A fitted model's guesses for real and hypothetical materials

When Ir₂ScW (P4/mmm) is calculated with ML-DFT-r2SCAN, the abs. cross section per particle volume (small sphere in water, 700–1350 nm) is 5.2 μm²/μm³.